According to ML-r2SCAN+rVV10, a neutral Zn vacancy defect in SnZn₂SiAs₄ in No. 82 (zinc-rich environment) has an E_f (unrelaxed) of 2.90 eV.